Machine-learning estimates, not calculations

surrogate r2SCAN+rVV10 gives C2/m NbTe2(10-1) on Ibam Ba2ZnBi2(010) (remark: this method failed a lab check: work of separation) a work of separation (WoS) of 0.57 J m⁻².
surrogate r2SCAN+rVV10 predicts that Pm-3m YPd3(100) on Fm-3m NaBr(100) (remark: this method failed a lab check: work of separation) has a work of separation (WoS) of 0.91 J m⁻².
surrogate r2SCAN+rVV10 gives ThTe(110) (Pm-3m) grown on MgPd(111) (Pm-3m) a work of separation (WoS) of 2.4 J m⁻².
surrogate r2SCAN+rVV10 gives TiSb2(110) (I4/mcm) grown on LaOF(001) (P4/nmm) (remark: this method failed a lab check: work of separation) a work of separation (WoS) of 1.19 J m⁻².
surrogate r2SCAN+rVV10 gives Nb2GaC(0001) (P63/mmc) grown on LaN(100) (Fm-3m) (remark: this method failed a lab check: work of separation) a work of separation (WoS) of 2.43 J m⁻².
surrogate r2SCAN+rVV10 predicts that PbTiO3(100) (P4mm) grown on Cu3TaSe4(100) (P-43m) has a work of separation (WoS) of 0.96 J m⁻².
surrogate r2SCAN+rVV10 predicts that P-421m BaS3(100) on R-3m BaTiF6(11-20) has a work of separation (WoS) of 0.35 J m⁻².
surrogate r2SCAN+rVV10 gives TaN(100) (Fm-3m) grown on LaCu2(10-10) (P6/mmm) a work of separation (WoS) of 2.14 J m⁻².
surrogate r2SCAN+rVV10 predicts that Tm(10-10) (P63/mmc) grown on Cu3Au(111) (Pm-3m) has a work of separation (WoS) of 3.06 J m⁻².
surrogate r2SCAN+rVV10 predicts that Pm-3m VTc(110) on Pm-3m TiRu(111) has a work of separation (WoS) of 4.66 J m⁻².
surrogate r2SCAN+rVV10 gives NbPd3(112) (I4/mmm) grown on Pm(0001) (P63/mmc) a work of separation (WoS) of 3.38 J m⁻².
surrogate r2SCAN+rVV10 gives MgSe(100) (Fm-3m) grown on ZnTe(100) (F-43m) a work of separation (WoS) of 0.38 J m⁻².